Surrogate-model predictions

surrogate HSE06 hybrid DFT predicts that an iron–hafnium defect pair (Fe_i–Hf_Be) in wurtzite beryllium oxide (P63mc) has a pair binding energy (energy cost of separating the pair) for (Hf_Be-Fe_i)• formed from Hf_Be• + Fe_i× of 1.34 eV.

surrogate HSE06 hybrid DFT gives a phosphorus–sodium defect pair (P_S–Na_Mo) in molybdenite (molybdenum disulphide) (P63/mmc) a pair binding energy (energy cost of separating the pair) for (Na_Mo-P_S)′′′ formed from Na_Mo′′ + P_S′ of -0.41 eV.

ML-HSE06 hybrid DFT predicts that a hydrogen–carbon defect pair (H_i–C_O) in θ-aluminum oxide (C2/m) has a pair binding energy (energy cost of separating the pair) for (C_O-H_i)× formed from C_O′ + H_i• of 2.3 eV.

ML-predicted HSE06 hybrid DFT predicts that a nickel–silicon defect pair (Ni_i–Si_C) in diamond (carbon) has a pair binding energy (energy cost of separating the pair) for (Si_C-Ni_i)× formed from Si_C× + Ni_i× of 0.25 eV.

estimated HSE06 hybrid DFT predicts that a titanium–oxygen defect pair (Ti_Zr–O_Zr) in m-zirconium dioxide has a pair binding energy (energy cost of separating the pair) for (O_Zr-Ti_Zr)′′′ formed from O_Zr′′ + Ti_Zr′ of 0.36 eV.

surrogate HSE06 hybrid DFT predicts that a complex of interstitial vanadium and a substitutional magnesium impurity at the hafnium site in hafnium silicate (I41/amd) has a pair binding energy (energy cost of separating the pair) for neutral defects of 9.3 eV.

ML-predicted HSE06 hybrid DFT gives a vacancy–magnesium defect pair (V_O–Mg_La) in hexagonal lanthana a pair binding energy (energy cost of separating the pair) for (Mg_La-V_O)× formed from Mg_La′ + V_O• of 0.37 eV.

estimated HSE06 hybrid DFT gives a molybdenum–fluorine defect pair (Mo_Hf–F_O) in hafnia (Pca21) a pair binding energy (energy cost of separating the pair) for (F_O-Mo_Hf)• formed from F_O• + Mo_Hf× of 0.01 eV.

estimated HSE06 hybrid DFT gives a complex of interstitial vanadium and a substitutional cadmium impurity at the indium site in indium phosphide a pair binding energy (energy cost of separating the pair) for (Cd_In-vanadium_i)× formed from Cd_In′ + vanadium_i• of 0.6 eV.

ML-estimated HSE06 hybrid DFT predicts that a tantalum–manganese defect pair (Ta_Si–Mn_Si) in β-silicon nitride (P63/m) has a pair binding energy (energy cost of separating the pair) for (Mn_Si-Ta_Si)× formed from Mn_Si′ + Ta_Si• of 1.13 eV.

surrogate HSE06 hybrid DFT gives a copper–carbon defect pair (Cu_i–C_Ga) in gallium nitride a pair binding energy (energy cost of separating the pair) for (C_Ga-Cu_i)••• formed from C_Ga• + Cu_i•• of 0.42 eV.

ML-HSE06 hybrid DFT predicts that the germanium–vacancy pair (V_Si–Ge_Si) in silicon has a pair binding energy (energy cost of separating the pair) for (Ge_Si-V_Si)• formed from Ge_Si× + V_Si• of 0.5 eV.

ML-HSE06 hybrid DFT predicts that a sulfur–nitrogen defect pair (S_C–N_Si) in 3C-silicon carbide has a pair binding energy (energy cost of separating the pair) for (N_Si-S_C)••• formed from N_Si• + S_C•• of -0.65 eV.

ML-HSE06 hybrid DFT predicts that an oxygen–lithium defect pair (O_i–Li_i) in hexagonal boron nitride has a pair binding energy (energy cost of separating the pair) for EF at the VBM of 0.52 eV.

ML-predicted HSE06 hybrid DFT predicts that a chromium–silicon defect pair (Cr_i–Si_N) in aluminum nitride has a pair binding energy (energy cost of separating the pair) for EF at midgap of 1.75 eV.

ML-estimated HSE06 hybrid DFT predicts that Be on Ti's site next to Se on O's site in anatase TiO2 (I41/amd) has a pair binding energy (energy cost of separating the pair) for neutral defects of 3.11 eV.

surrogate HSE06 hybrid DFT gives a germanium–beryllium defect pair (Ge_In–Be_In) in c-indium(III) oxide a pair binding energy (energy cost of separating the pair) for (Be_In-Ge_In)• formed from Be_In× + Ge_In• of 0.25 eV.

surrogate HSE06 hybrid DFT predicts that a titanium–gallium defect pair (Ti_Zn–Ga_Zn) in zinc oxide has a pair binding energy (energy cost of separating the pair) for EF at midgap of -0.91 eV.

ML-HSE06 hybrid DFT predicts that interstitial C next to interstitial F in cubic BAs (F-43m) has a pair binding energy (energy cost of separating the pair) for (C_i-F_i)′ formed from C_i× + F_i′ of 0.82 eV.

surrogate HSE06 hybrid DFT gives a copper–arsenic defect pair (Cu_i–As_Ge) in germanium a pair binding energy (energy cost of separating the pair) for neutral defects of 0.1 eV.

ML-HSE06 hybrid DFT predicts that an antimony–molybdenum defect pair (Sb_In–Mo_In) in CuAu-I ordered As2GaIn (P-4m2) (chemically ordered alloy) has a pair binding energy (energy cost of separating the pair) for EF at the CBM of 0.14 eV.

ML-estimated HSE06 hybrid DFT predicts that an oxygen–oxygen defect pair (O_As–O_As) in gallium arsenide has a pair binding energy (energy cost of separating the pair) for neutral defects of 1.29 eV.

ML-HSE06 hybrid DFT gives a tungsten–germanium defect pair (W_Ga–Ge_Ga) in beta-gallium(III) oxide (C2/m) a pair binding energy (energy cost of separating the pair) for (Ge_Ga-W_Ga)••• formed from Ge_Ga• + W_Ga•• of -0.7 eV.

estimated HSE06 hybrid DFT predicts that a palladium–oxygen defect pair (Pd_Ge–O_Si) in zinc-blende GeSi (chemically ordered alloy) has a pair binding energy (energy cost of separating the pair) for (O_Si-Pd_Ge)× formed from O_Si× + Pd_Ge× of 1.58 eV.